Within ML-r2SCAN+rVV10, the (101) surface plane of O₃Se₂Si₂Te₃Ti₂ [P2/m] is found to have an IP of 5.40 eV. The (110) surface plane of Bi₄Ge₂W₃Zr₉ [Pm3̄m] was studied in ML-RPBE, where its adsorption energy of CH₃ calculated with the RPBE functional equals 0.02 eV. GeO₈Sr₄ [C2/m] was studied in ML-r2SCAN, where its bulk elastic modulus equals 85 GPa. A substitutional nitrogen impurity at the selenium site in AsGeSe [Pnna] was studied in ML-r2SCAN+rVV10 with HSE06 band edges (remark: further charges may be stable), where its trap level Et − Ev (0/−1) equals 0.78 eV. PtRh2 [P-3m1] was studied in ML-r2SCAN+D4, where its bulk elastic modulus equals 286 GPa. Within ML-r2SCAN, a dilute Mn solute in Sc [P63/mmc] is found to have an enthalpy of solution from the pure element of 0.29 eV. Within ML-r2SCAN+U, Na3Dy4Cu24AuO32 [Im-3] is found to have a me* of 1.68 m₀. Within ML-HSE06, BeS [R3] is found to have a predicted band-gap energy of 4.35 eV. Within ML-r2SCAN, CrZr on amorphous SiO2 (remark: a learned potential made the glass) is found to have an unrelaxed work of separation of 2.64 J/m^2. Within ML-r2SCAN, Se₂SnTi [R3] is found to have a G-modulus of 20.2 GPa. Within ML-r2SCAN+rVV10, AlAs₂Ti [Pnnm] is found to have a predicted band-gap energy of 0.00 eV. Within ML-r2SCAN, a-SiAlTaON (28.4 at.% Si, 3.8 at.% Al, 2.1 at.% Ta, 61.8 at.% O and 3.9 at.% N) (remark: a learned potential made the glass) is found to have a formation energy of -2.78 eV/atom. Within ML-r2SCAN+rVV10, the (0001) surface of ZnPb2Se [R-3m] is found to have a surface energy per unit area of 0.38 J/m^2. Within ML-r2SCAN, CuMg₃Pd₃Y₃ [P2₁/m] is found to have an intraband plasma frequency of 3.53 eV. orthorhombic YFeO₃(100) on a cubic SnTe(110) substrate was studied in ML-r2SCAN+rVV10 with HSE06 band edges, where its barrier height for holes going from YFeO₃ to SnTe equals -3.03 eV. Si/In0.625Ga0.375As on InP(001) was studied in ML-HSE06 with spin–orbit coupling (remark: this method failed a lab check), where its barrier height for electrons going from Si to In₀.₆₂₅Ga₀.₃₇₅As equals 0.09 eV. Within ML-r2SCAN+rVV10, amorphous silicon aluminum boron lithium oxide (Al/(Si+Al+B+Li) = 0.12, B/(Si+Al+B+Li) = 0.11, Li/(Si+Al+B+Li) = 0.06) (remark: a learned potential made the glass) is found to have a formation energy of -2.92 eV/atom. Within ML-r2SCAN+rVV10, ZrTe (2L) (remark: this method failed a lab check) is found to have a work of separation of 0.493 J/m^2. Ag₃Pd on top of HfO₂, with 2 interfacial O atoms per nm² was studied in ML-r2SCAN (remark: a learned potential made the glass), where its unrelaxed work of separation equals 1.93 J/m^2. Within ML-r2SCAN, a TiSe/AlGaN₂(0001) Schottky junction is found to have a specific interfacial energy of 0.07 J/m^2. Within ML-HSE06, the (001) surface plane of NbO₆SbTi [P1̄] (from the bulk band edges) is found to have an IP of 6.45 eV. Within ML-HSE06 with spin–orbit coupling, In0.125Al0.5625Ga0.3125N/Al0.75Ga0.25N on In0.0625Al0.6875Ga0.25N(0001) (remark: this method failed a lab check) is found to have a barrier height for holes going from In₀.₁₂₅Al₀.₅₆₂₅Ga₀.₃₁₂₅N to Al₀.₇₅Ga₀.₂₅N of 0.30 eV. Within ML-r2SCAN with HSE06's shift, amorphous Ge46Sb9Te45 (remark: a learned potential made the glass; this method failed a lab check) is found to have a predicted optical band gap Eg from the Tauc plot of 0.35 eV. Within ML-r2SCAN, the Ga–Si antisite pair in Ga₅La₃O₁₄Si [P321] (charge: 0) is found to have a total energy change on exchanging the positions of two nearby atoms of 0.82 eV. Within an ML model of the study of a defect (r2SCAN, against HSE06's band edges), a hydrogen interstitial defect in ordered Sn₀.₅Si₀.₅O₂ [P3₁21] (remark: further charges may be stable) is found to have a defect formation energy at mid-gap under the most favorable growth conditions of 0.22 eV. Within ML-r2SCAN, Al₁₅Bi₂Sb₉Se₁₂ [P2₁] is found to have a static k value of 10.2. Within ML-RPBE, the (0001) surface plane of ordered Al₀.₅In₀.₅Ir₂O₆ [P3̄1c] is found to have a RPBE adsorption energy of S of 0.39 eV. Within ML-r2SCAN, TiC on AlGaAs2(110) is found to have a specific interfacial energy of 0.77 J/m^2. GaNd₂Se [Cmcm] was studied in ML-HSE06 (remark: 4f levels left out), where its predicted band-gap energy equals 0.00 eV. Be₃Cd₄S₈Zn [Pc] was studied in ML-r2SCAN (remark: without LO-TO splitting), where its maximum zone-center phonon frequency (no LO-TO splitting) equals 540 cm⁻¹. the PbZrO₃/Sr₀.₅Ba₀.₅ZrO₃ heterojunction, (001) orientation, at the in-plane lattice constant of Sr₀.₅Pb₀.₅TiO₃ was studied in an ML model of a dielectric-dependent hybrid with spin–orbit coupling (remark: this method failed a lab check), where its barrier height for holes going from PbZrO₃ to Ba₀.₅Sr₀.₅ZrO₃ equals 1.29 eV. Ca₃ClF₄H₆N₃Ra [P1] was studied in ML-r2SCAN, where its bulk elastic modulus equals 36.8 GPa.